Estimated by a model fitted to DFT

Within estimated r2SCAN+rVV10, Bi3Se4(0001) (R-3m) with a diiridium phosphide (110) (Fm-3m) overlayer is found to have a work of separation of 1.54 J/m2.